Surrogate-model predictions

monoclinic MoO2(010) on an ErAs(100) substrate / surrogate r2SCAN+rVV10 / ideal work of separation (W_sep): 1.3 J/m^2
Co2MnAl(111) on a Fe(110) substrate / surrogate r2SCAN+rVV10 / ideal work of separation (W_sep): 4.94 J/m^2
Ag(001) on Ni2Si(101) / surrogate r2SCAN+rVV10 (remark: this method has passed no lab check, and failed one on pairs that react) / separation work: 2.54 J/m^2
Cmmm CdUO4(010) on C2/c SrSiO3(11-1) / surrogate r2SCAN+rVV10 / ideal work of separation (W_sep): 0.94 J/m^2
PtGe(101) on a TiB2(10-11) substrate / surrogate r2SCAN+rVV10 / ideal work of separation (W_sep): 2.9 J/m^2
YSi(001) on a MgGeN2(100) substrate / surrogate r2SCAN+rVV10 (remark: this method failed a lab check: work of separation) / ideal work of separation (W_sep): 2.4 J/m^2
Zr3AlN(001) on a Ho(10-11) substrate / surrogate r2SCAN+rVV10 / ideal work of separation (W_sep): 2.65 J/m^2
Ru(0001) on a GaF3(01-12) substrate / surrogate r2SCAN+rVV10 (remark: this method failed a lab check: work of separation) / ideal work of separation (W_sep): 0.75 J/m^2
AcH2(110) on a t-ZrO2(100) substrate / surrogate r2SCAN+rVV10 (remark: this method failed a lab check: work of separation) / ideal work of separation (W_sep): 1.23 J/m^2
SnTe(100) on a LiF(100) substrate / surrogate r2SCAN+rVV10 / ideal work of separation (W_sep): 0.23 J/m^2
SrMg2As2(10-11) on a SrZn2As2(10-11) substrate / surrogate r2SCAN+rVV10 / ideal work of separation (W_sep): 1.26 J/m^2
Au(100) on a RbTbSe2(10-14) substrate / surrogate r2SCAN+rVV10 (remark: this method failed a lab check: work of separation) / ideal work of separation (W_sep): 0.84 J/m^2